These notes report only estimates from a machine-learned model of what the named methods would give, not calculations or measurements. Some random noise has been added.

The surrogate r2SCAN functional places the segregation energy (energy change on moving the dopant from inside the semiconductor to its most stable interface site) for the Zn interstitial at the interface of Mo3Ge (A15) on Ge(001) (remark: an idealized interface) at about -2.26 eV.
Modelling the interface between NiAl(110) and WSi-ended W5Si3(110) (W5Si3 structure) containing 0.21 ML of H (remark: this method has passed no lab check, and failed one on pairs that react) with surrogate r2SCAN+rVV10, one finds that the relaxed work of separation (impurity left on the energetically preferred surface) is 3.2 J/m².
Surrogate HSE06 sequential binding energy (energy with which the preformed neutral cluster holds one further neutral interstitial) for the complex formed when a single N interstitial joins the ZnV cluster in Ge: 3.92 eV.
Evaluating the neutral-pair binding energy (positive when the pair is more stable than its separate neutral parts) for a single Zn atom replacing Si adjacent to interstitial Pd in Si (Fd-3m) with surrogate HSE06 gives 2.1 eV.
The surrogate HSE06 neutral binding energy (referenced to the two isolated neutral defects, positive if pairing is favoured) for P substituting for O immediately neighbouring an extra Mn atom between lattice sites in monoclinic HfO2 is 3.33 eV.
The predicted relaxed work of separation for a layer of In(101) on a substrate of SrMoO3(110) (cubic perovskite structure) with an amount of C equivalent to 2/3 ML sandwiched between them (remark: this method has passed no lab check, and failed one on pairs that react), using surrogate r2SCAN+rVV10, is 1.0 J/m².
For a substitutional Be atom at the buried interface of Tl (hcp)-covered SiGe(110) (remark: an idealized interface), surrogate r2SCAN gives the energy of segregation (dopant at the optimal interface site minus dopant in the semiconductor) as -0.60 eV.
For reference, the surrogate r2SCAN segregation energy per dopant atom for one Te atom in place of a host Si atom where YSi (CrB type) meets SiGe(001) (remark: an idealized interface) is -2.6 eV.
If surrogate r2SCAN+rVV10 is used for BaWO4(001) (scheelite structure) coated with In(101), with S at 1.05 monolayer coverage at the boundary (remark: this method failed a lab check: a work of adhesion's change between two substrates), the resulting relaxed film-substrate work of separation is 0.66 J/m².
Within surrogate r2SCAN, the interfacial dopant segregation energy for one Mn atom in an interstitial position at the junction of amorphous ZrO1.71N0.19 and SiGe3(001) (remark: an idealized interface; a learned potential made the glass) comes to -1.1 eV.
The surrogate HSE06 result for the pair binding energy (neutral charge states, negative if unbound) of Cu on the Hf sublattice and interstitial Ta side by side in HfO2 (Pca21) is 8.5 eV.
The predicted segregation energy (negative when the best interface site is more stable than a site inside the semiconductor) for a substitutional Mg atom at the junction of amorphous Al0.5Ca0.5O0.91N0.23 and Si3Ge(001) (remark: an idealized interface; a learned potential made the glass), using surrogate r2SCAN, is -2.08 eV.
[surrogate HSE06] The binding energy (cost of moving the two defects far apart, all species neutral) for the nearest-neighbour configuration of Cu at a site normally held by Ce and the Se_O substitutional defect in fluorite CeO2 is about 1.8 eV.
Method: surrogate HSE06; property: complex binding energy (sum of the two neutral formation energies minus that of the neutral pair); structure: a defect pair in wurtzite BeO with Na at a site normally held by Be next to Sc at an interstitial site; value: 8.1 eV.
What does surrogate HSE06 give for the neutral-pair binding energy of a complex of an extra Na atom between lattice sites and Ca on the Si sublattice at nearest-neighbour separation in silicon? 2.12 eV.
According to surrogate r2SCAN, the interfacial work of separation for the Sr(111)/CuAl2-type W2B(101) interface with 1.2e15 atoms/cm² of B (remark: not checked against measurements) equals 2.5 J/m2.
Within the surrogate r2SCAN approximation, the solute segregation energy (energy with the dopant at its preferred interface site less that with it in the semiconductor) for interstitial Zn at the interface that Si(110) forms with Ru (remark: an idealized interface) takes the value about -2.41 eV.
The association energy (energy released on pairing, with all species neutral) that surrogate HSE06 assigns to the 1NN complex of Ti at an interstitial site with a substitutional Re atom in Si is about 1.91 eV.
